{"formula": "ordered Lu2Se1.5S1.5", "sg": "Pmc21, No. 26", "xc": "ML-r2SCAN+rVV10 and r2SCAN", "hole polaron mass [m_e]": 0.80}
{"formula": "monoclinic Gd4Al2O9", "xc": "ML-r2SCAN meta-GGA", "highest phonon frequency [cm-1]": 917}
{"formula": "Na6OsO6", "sg": "R-3, No. 148", "case": "neutral vacant Na site, Na-rich limit", "xc": "ML-r2SCAN meta-GGA", "unrelaxed formation energy [eV]": 2.95}
{"formula": "URhB4", "sg": "Pbam, No. 55", "xc": "ML-r2SCAN meta-GGA", "Poisson ratio": 0.201}